Estimates only: a machine-learned model predicted what each named method would give, and no value below is a calculation or measurement. Some random noise has been added.

With exchange and correlation described by estimated HSE06, the binding energy (drop in energy from two distant neutral defects to one neutral pair) for silicon with W on the Si sublattice sitting right next to Ba occupying one Si site is 2.5 eV.
The binding energy (separated minus paired, all defects neutral) that estimated HSE06 assigns to a single Li interstitial and the S_i defect side by side in germanium is about 0.65 eV.
With the estimated HSE06 functional, the binding energy (neutral pair relative to its separate neutral parts, positive if bound) for substitutional Cd on the Si site and one Ba atom in place of a host Ge atom on neighbouring sites in SiGe, ordered as zinc blende (the real alloy is random) works out to 1.06 eV.
The predicted neutral binding energy (referenced to the two isolated neutral defects, positive if pairing is favoured) for a complex of Be substituting for Ge and the Pt_Si substitutional defect at nearest-neighbour separation in SiGe, ordered as zinc blende (the real alloy is random), using estimated HSE06, is 0.7 eV.
The neutral-interstitial binding energy that estimated HSE06 assigns to Si (Fd-3m) containing interstitial Nb attached to a vacant site bordered by three Sn in substitutional positions is 2.0 eV.
